Estimates for ideal, clean interfaces

a cubic SrTl (100)/tetragonal Sn (110) junction was studied in ML-predicted r²SCAN+rVV10, where its work of separation equals 1.69 J m-2.
Within ML-predicted r²SCAN+rVV10, a defect chalcopyrite ZnIn2Te4 (100)/cubic GeTe (110) junction is found to have a work of separation of 0.32 J m-2.
Within ML-predicted r²SCAN+rVV10, the Cu (001)/polar orthorhombic hafnia-type ZrO2 (210) interface (remark: this method failed a lab check: a work of adhesion's change between two substrates) is found to have a work of separation of 1.17 J m-2.
Within ML-predicted r²SCAN+rVV10, Fddd TiGe2(111) on P-3m1 Sc2C(01-11) is found to have a work of separation of 2.61 J m-2.
a tetragonal FePd (001)/tetragonal ZnGa2Te4 (100) junction was studied in ML-predicted r²SCAN+rVV10 (remark: this method failed a lab check: work of separation), where its work of separation equals 1.66 J m-2.
Within ML-predicted r²SCAN+rVV10, an orthorhombic Pd3Te2 (110)/body-centered tetragonal In (101) junction is found to have a work of separation of 1.72 J m-2.
Within ML-predicted r²SCAN+rVV10, a trigonal Ti6O (10-10)/orthorhombic Ti6Ge5 (110) junction is found to have a work of separation of 3.91 J m-2.
Within ML-predicted r²SCAN+rVV10, a hexagonal Ti2AlC (0001)/MAX-phase Ti2GaN (0001) junction is found to have a work of separation of 5 J m-2.
a γ′-Cu3Al (021)/hexagonal WN (10-10) junction was studied in ML-predicted r²SCAN+rVV10, where its work of separation equals 1.59 J m-2.
Within ML-predicted r²SCAN+rVV10, Pnnm Pd2B(101) on Pm-3m Rb3AuO(110) (remark: this method failed a lab check: work of separation) is found to have a work of separation of 0.89 J m-2.
Within ML-predicted r²SCAN+rVV10, the Sb (0001)/Al-terminated AlB2 (0001) interface (remark: this method has passed no lab check, and failed one on pairs that react) is found to have a work of separation of 0.58 J m-2.
Within ML-predicted r²SCAN+rVV10, a rhombohedral B6As (0001)/orthorhombic BaI2 (001) junction is found to have a work of separation of 0.69 J m-2.
a tetragonal ZrAl3 (101)/tetragonal SrS2 (112) junction was studied in ML-predicted r²SCAN+rVV10 (remark: this method failed a lab check: work of separation), where its work of separation equals 1.77 J m-2.
Within ML-predicted r²SCAN+rVV10, a hexagonal Ti (10-11)/monoclinic Ta2O5 (110) junction (remark: this method failed a lab check: work of separation) is found to have a work of separation of 3.05 J m-2.
Within ML-predicted r²SCAN+rVV10, a rhombohedral Ti8C5 (01-12)/bcc Ta (110) junction is found to have a work of separation of 4.01 J m-2.
I4/mcm Cr5B3(101) on P63/mmc Dy(0001) was studied in ML-predicted r²SCAN+rVV10, where its work of separation equals 4.27 J m-2.
a CrB-type TaB (001)/tetragonal BAsO4 (100) junction was studied in ML-predicted r²SCAN+rVV10 (remark: this method failed a lab check: work of separation), where its work of separation equals 2.98 J m-2.
a tetragonal RbN3 (112)/orthorhombic AlO2H (100) junction was studied in ML-predicted r²SCAN+rVV10, where its work of separation equals 0.38 J m-2.
P213 PdGa(110) on Cmc21 Sr2Nb2O7(010) was studied in ML-predicted r²SCAN+rVV10 (remark: this method failed a lab check: work of separation), where its work of separation equals 0.89 J m-2.
Within ML-predicted r²SCAN+rVV10, a monoclinic Ni3Sn4 (001)/tetragonal BaTiO3 (100) junction (remark: this method failed a lab check: work of separation) is found to have a work of separation of 1.37 J m-2.
Fm-3m ZrB12(111) on P6/mmm HfB2(0001) was studied in ML-predicted r²SCAN+rVV10, where its work of separation equals 8.43 J m-2.
P42/n Zr3Ge(100) on Pnnm CrB4(100) was studied in ML-predicted r²SCAN+rVV10, where its work of separation equals 5.39 J m-2.
Within ML-predicted r²SCAN+rVV10, R-3m NaTmS2(10-14) on Fd-3m CoAl2O4(100) is found to have a work of separation of 1.48 J m-2.
a cubic ZrMo2 (100)/CsCl-type NdZn (100) junction was studied in ML-predicted r²SCAN+rVV10, where its work of separation equals 3.76 J m-2.
a C15 YRh2 (111)/tetragonal TmOI (001) junction was studied in ML-predicted r²SCAN+rVV10 (remark: this method failed a lab check: work of separation), where its work of separation equals 1.05 J m-2.
Within ML-predicted r²SCAN+rVV10, P6/mmm BaAg5(11-21) on R-3 BaSnF6(10-10) (remark: this method failed a lab check: work of separation) is found to have a work of separation of 0.57 J m-2.
Within ML-predicted r²SCAN+rVV10, a tetragonal Pd4S (001)/spinel MgSc2S4 (110) junction (remark: this method failed a lab check: work of separation) is found to have a work of separation of 1.82 J m-2.
Within ML-predicted r²SCAN+rVV10, Rh(001) on YF3(010) (β-YF3 structure) (remark: this method failed a lab check: a work of adhesion's change between two substrates) is found to have a work of separation of 0.58 J m-2.
a D022 NbGa3 (001)/tetragonal BaMoO4 (001) junction was studied in ML-predicted r²SCAN+rVV10 (remark: this method failed a lab check: work of separation), where its work of separation equals 1.22 J m-2.
an orthorhombic PdGe (011)/cubic ScSb (100) junction was studied in ML-predicted r²SCAN+rVV10, where its work of separation equals 1.16 J m-2.
Within ML-predicted r²SCAN+rVV10, P-62m Pd2Si(10-10) on Im-3m Ta(110) is found to have a work of separation of 4.36 J m-2.
Within ML-predicted r²SCAN+rVV10, an orthorhombic Sc2Te3 (001)/monoclinic BaBiO3 (10-1) junction is found to have a work of separation of 1.25 J m-2.